Surrogate-model predictions for known or invented materials (not simulated directly)

formula, space group, functional, result
tetragonal LiBSe2, "P-4m2, #115", ML-r2SCAN+rVV10 shifted to the HSE06 gap, refractive index at 589 nm (E ⊥ c) 2.55
triclinic C18H12O4P4, "P-1, #2", ML-r2SCAN+rVV10, predicted E_g (direct) 3.55 eV